Estimated by a model fitted to DFT

## PtAl(111) on top of BeP2(11-1)
ML-r2SCAN+rVV10 results
remark: this method failed a lab check: work of separation
ideal work of separation (W_sep): 2.2 J m-2

## P6/mmm NbAu2(10-10) on Fd-3m Bi2Ru2O7(111)
ML-r2SCAN+rVV10 results
ideal work of separation (W_sep): 4.1 J m-2

## ZrNi3(10-10) on top of AgGaS2(110)
ML-r2SCAN+rVV10 results
remark: this method failed a lab check: work of separation
ideal work of separation (W_sep): 2.4 J m-2

## Pt2Si(101) on top of CdAs2(100)
ML-r2SCAN+rVV10 results
remark: this method failed a lab check: work of separation
ideal work of separation (W_sep): 1.4 J m-2